BaHg₃Ti₄O₁₂ (110) [I4mm, no. 107], from the bulk band edges by ML-r2SCAN meta-GGA -> EA 4.21 eV
RhSi(110)/HfSe₂(0001) interface by ML-r²SCAN+rVV10 -> d_min (film–substrate) 2.54 Å
ZrMn₄Ga₃ [Fmm2, no. 42] by ML-r2SCAN meta-GGA -> universal anisotropy index (5G_V/GR + KV/KR − 6) 0.36
RbOsOBr₄ [C2/m, no. 12] by ML-r²SCAN+rVV10 -> largest atom-resolved magnetic moment 0.63 μB
ZrTaMo [I4mm, no. 107] by ML-r2SCAN meta-GGA -> Fermi-level DOS including spin-orbit effects 1.22 per eV per atom
Cmcm CaSO4(010) on P42/mmc PtS(101) by ML-r²SCAN+rVV10 -> d_min (film–substrate) 2.30 Å
mercury(II) iodide [Ibam, no. 72] by ML-r²SCAN+rVV10 and r²SCAN -> electron-polaron mass m_pol 0.58 m₀
Ca₄AsPO [I4mm, no. 107] by ML-r2SCAN meta-GGA -> max. e31,f (clamped film) 0.37 C/m2
spinel CuCr₂Te₄ by ML-r²SCAN+rVV10 -> first-moment Debye temperature 276 K
Zr₉N₈ [I4/mmm, no. 139] by ML-r2SCAN meta-GGA -> magnetic moment 0.000 μB/atom
SrAu2Ga2 [P21/c] by ML-r2SCAN meta-GGA -> root mean square (RMS) electron velocity on the Fermi surface 5.26 ×10⁵ m/s
Mg₃MoN₄ [P3₁12, no. 151] by ML-HSE06 hybrid DFT -> average volume per atom 12.1 Å³/atom
SmCo2Ge4Pt10 [I212121] by ML-r2SCAN meta-GGA -> interband ε2 at 1 eV 38.1
non-crystalline niobium magnesium oxide (Mg/(Nb+Mg) = 0.08) by ML-r²SCAN with HSE06's shift (remark: a learned potential made the glass; this method failed a lab check) -> refractive index at 633 nm 2.120
Cs3AgZr2Se6 [C2/m] by ML-r²SCAN + SOC -> spin-splitting energy ΔE (VB) 0.00 meV
Pt4Au5P [Amm2] by ML-r2SCAN meta-GGA -> optical dielectric constant (real part, 633 nm) -7.1